# Values estimated by a neural network for real and hypothetical materials (not simulated directly)

When SrCaMg3Zr3Pt in P3m1 is calculated with ML-DFT (r2SCAN), the ωp is 2.23 eV.

We ran ML-DFT (r2SCAN) on orthorhombic GaGeLaPt2Sr in #44 and found that its ωp is 3.72 eV.

When cubic PtSbSe in #198 is calculated with ML-DFT (r2SCAN), the ωp is 3.29 eV.

When orthorhombic RhScSn2 in #63 is calculated with ML-DFT (r2SCAN), the ωp is 3.50 eV.

We ran ML-DFT (r2SCAN) on orthorhombic B6Dy2Ni3 in #65 and found that its ωp is 3.36 eV.

We ran ML-DFT (r2SCAN) on Sr2Zn3Al in P-421m and found that its ωp is 4.03 eV.

When orthorhombic AuPd5Zr2 in #55 is calculated with ML-DFT (r2SCAN), the ωp is 3.14 eV.

We ran an ML model of the bands' velocities (r2SCAN, with PBEsol's spin-orbit correction) on tetragonal S2Ta3 in #139 and found that its ħω_p (r²SCAN) is 4.36 eV.

We ran ML-DFT (r2SCAN) on rhombohedral ordered SrGa0.5Al0.5 in #160 and found that its ωp is 2.69 eV.

We ran ML-DFT (r2SCAN) on hexagonal MnTh6Tl2 in #189 and found that its ωp is 2.46 eV.

We ran ML-DFT (r2SCAN) on tetragonal Al12Cu3Ga in #123 and found that its ωp is 8.21 eV.

We ran ML-r2SCAN+rVV10 on Ba6La4Zn3Ni6Sb3 in R3m and found that its ωp is 1.70 eV.

We ran ML-DFT (r2SCAN) on triclinic Bi2MoTi8 in #1 and found that its ωp is 1.17 eV.

When monoclinic Mg3S40Sc5Ti15 in #8 is calculated with ML-r2SCAN+rVV10, from the Fermi surface, the average plasma frequency ωp is 0.86 eV.

We ran ML-DFT (r2SCAN) on Sc3ZrSn2N2 in P3m1 and found that its ωp is 4.21 eV.

When monoclinic Bi16MoNi7O48 in #12 is calculated with ML-r2SCAN+U, the ωp is 0.85 eV.

We ran ML-DFT (r2SCAN) on orthorhombic Al2AuCu5SrZn7 in #51 and found that its ωp is 5.22 eV.

When tetragonal BaI2Sn2 in #129 is calculated with ML-DFT (r2SCAN), the ωp is 3.05 eV.

We ran ML-r2SCAN, from the Fermi surface on trigonal CaGdHgIP in #164 and found that its average plasma frequency ωp is 2.28 eV.

We ran ML-DFT (r2SCAN) on rhombohedral C6OTi10Zn3 in #166 and found that its ωp is 2.63 eV.

We ran ML-DFT (r2SCAN) on hexagonal Cs2Ge3Mg2Ni in #194 and found that its ωp is 2.62 eV.

We ran ML-DFT (r2SCAN) on MnNi16Sn4Pt in Cm and found that its ωp is 3.10 eV.

We ran ML-DFT (r2SCAN) on hexagonal BLaNiPt3 in #191 and found that its ωp is 3.53 eV.

When orthorhombic NbV2 in #69 is calculated with ML-DFT (r2SCAN), the ωp is 4.55 eV.